compound; symmetry; case; theory; remark; result
P-3m1 Pr2O2S(0001) on Pnma CuSbS2(001); -; -; ML-r2SCAN+rVV10; this method failed a lab check; W_sep 0.6 J m⁻²
HgK2CsF5; P4/mbm, tetragonal; -; ML-r²SCAN; -; static relative permittivity 9
Al2GeS4F2; Pnma, orthorhombic; (100) face, from the bulk band edges; ML-HSE; -; VBM depth below vacuum 8.2 eV
spinel ZnCr2O4(111) grown on orthorhombic BaPd(010); -; -; ML-r2SCAN+rVV10; this method failed a lab check; W_sep 1.9 J m⁻²
Re(0001)/monoclinic tungsten trioxide-type WO3(−101); -; -; ML-r2SCAN+rVV10; this method failed a lab check; W_sep 1.1 J m⁻²
CePuO2Ru; I4mm, tetragonal; -; ML-HSE; -; predicted band gap 0.0 eV
a-HfO2–TiO2–Nb2O5–Lu2O3 (49.1 mol% HfO2, 36.6 mol% TiO2, 8 mol% Nb2O5, 6.3 mol% Lu2O3); -; -; ML-r2SCAN+rVV10; a learned potential made the glass; Young's modulus (Y) 126 GPa
K2V3O8; Cmcm, orthorhombic; (010) face; ML-r²SCAN; -; VBM depth below vacuum 3.8 eV
a-Te76Sb12Se12; -; -; ML-r2SCAN+rVV10; a learned potential made the glass; Young's modulus (Y) 19 GPa
MnZnAg2O4; P2/m, monoclinic; Mn and Zn on each other's sites, charge: 0; ML-r2SCAN+U; -; defect formation energy E_form of a closely spaced antisite pair 0.9 eV
Cd4O5H2; Pca21, orthorhombic; -; ML-r²SCAN; -; predicted band gap 0.7 eV
GaN–a-Hf0.7Ta0.3O1.31N0.56 interface; -; -; ML-r2SCAN with hybrid band edges; "a learned potential made the glass; this method failed a lab check"; conduction band offset (CBO, the insulator minus the semiconductor) 0.8 eV
Ca5(BO3)3F; Pnma; -; ML-r²SCAN; -; modulus of elasticity in shear 43 GPa
Re2Al3Ba3N3O10; P-1, triclinic; barium vacancy (V_Ba); ML-DD-RSH-CAM; further charges may be stable; (0/-) CTL above the VBM 1.9 eV
TiOs on top of H-terminated diamond(110); -; -; ML-r2SCAN with HSE06 band edges; this method failed a lab check; electron injection barrier 4.9 eV
hexagonal WS2(0001)/monoclinic Cu2GeSe3(010) heterostructure; -; -; ML-r2SCAN+rVV10 with HSE06 band edges; -; barrier height for holes going from the film to the substrate -0.1 eV
a-S37As35Sb16Se12; -; -; ML-r2SCAN+D3; a learned potential made the glass; predicted energy gap excluding band tails 1.7 eV
TiZnGe2; P4/mmm; (111) surface; ML-r2SCAN+rVV10; -; specific surface energy 0.8 J m⁻²
Ti3Hg2O8; P21/c, monoclinic; (201) face; ML-r²SCAN; -; VBM depth below vacuum 7.2 eV
Ti4Ge5Sb3; P4mm, tetragonal; (001) face; ML-RPBE; -; DFT (RPBE) adsorption energy for H* 0.0 eV
ordered Ba0.5Sr0.5Na2ThS4; C2/m, monoclinic; -; ML-r2SCAN+rVV10; -; effective mass (holes) 2.1 m_e
ZrC(100)–ML Bi2Se3 interface; -; -; ML-r2SCAN+rVV10; -; rigid work of separation 0.6 J m⁻²
4H-SiC–a-Al0.5Y0.5O1.09N0.27 interface; -; -; ML-r2SCAN with hybrid band edges; "a learned potential made the glass; this method failed a lab check"; conduction band offset (CBO, the insulator minus the semiconductor) 0.4 eV
a-Se71Te29; -; -; ML-r2SCAN+rVV10; a learned potential made the glass; ρ 4.8 g/cm³